Machine-learning estimates, not calculations

estimated r²SCAN+rVV10 predicts that niobium gallium carbide (0001) (P6$_3$/mmc) on CaTi$_2$O$_4$(021) (Cmcm) has a separation work of 3.4 J/m².